# Estimates from a network trained on simulations for possibly hypothetical materials (not calculations)

GaDy3O6 [Cmc21] by ML-r²SCAN → phonon free energy at 200 K 49 meV/atom
InZn2AlTe4S [Cc] by ML-r²SCAN+rVV10 → phonon free energy at 200 K -4 meV/atom
Tl4Sc5S [I4/m] by ML-r²SCAN+rVV10 → phonon free energy at 200 K -5 meV/atom
Ca4Mn3O10B [Amm2] by ML-r²SCAN+U → phonon free energy at 200 K 61 meV/atom
CrMgF6 [P312] by ML-r²SCAN+U → phonon free energy at 200 K 51 meV/atom
SnCa2S3 [Immm] by ML-r²SCAN → phonon free energy at 200 K 8 meV/atom
Cu2FeMnS4 [Pna21] by ML-r²SCAN → phonon free energy at 200 K 17 meV/atom
K3OBr [Pm-3m] by ML-r²SCAN+rVV10 → phonon free energy at 200 K -12 meV/atom